Ti₂VSi₆ (space group P1̄) / ML-DFT (r2SCAN) / formation energy -0.47 eV/atom